Estimates, from a fitted model

For each compound: ML-estimated compression modulus [GPa]; ML-estimated volume per atom [Å³/atom]; ML-estimated total thermal conductivity [W m⁻¹ K⁻¹]; ML-estimated T_m [K]
NdFe4Hg12: 74 19.85 8.6 861
C₂Sb₃: 33.3 21.4 10.9 900
Zn0.5Co0.5I2O6: 40.1 14.45 1.40 780
Fe₃P₀.₆₅S₀.₃₅: 155 11.86 3.55 1325
B₅Lu₃O₁₂: 201 9.51 8.9 1835
Ge₂NaO₆Ti: 94 12.04 3.63 1419
Ca₁.₀₁Hf₁.₀₁Sc₀.₀₀₀₄Fe₀.₀₀₉₆Si₀.₉₈O₅: 128 12.45 3.53 2031
CuLiS₂: 51 16.70 8.9 910
Ti5C4S: 214 11.26 24.9 2955
La₀.₉₆Ce₀.₀₄H₂: 62 15.20 22.4 1443
CoNiS₂: 102 14.86 14.5 1290
lanthanum monoxide: 129 17.13 42.8 2674
LiH₆C₄O₆Br: 14.7 10.72 1.78 449
Ba0.99Sr0.01LiF2.8O0.1: 74 12.97 2.68 1231
O₃TeZn₂ (Pma2): 67 15.32 2.41 1290
Y₀.₅₂Sb₀.₄₈PO₄: 69 13.36 2.37 1280
NP₂: 45.8 14.97 33.4 1006
Mg₃Sb₁.₉₇Te₀.₀₃: 39.1 26.3 1.57 1270
CdIn2Ge3Bi2Te10: 30.6 31.8 0.481 823
Ba₂Zr: 15.4 45.1 4.31 1006
GeBi2Se4: 44.0 26.4 0.76 920
Nb₂Al₀.₆Ga₀.₄C: 184 14.34 23.7 2220
Dy₀.₃Yb₀.₇ (Im3̄m): 19.1 39.2 1.36 1137
Ba₀.₄₂Ni₄Sb₆.₃₄Sn₅.₆₆: 86 22.8 21.3 1045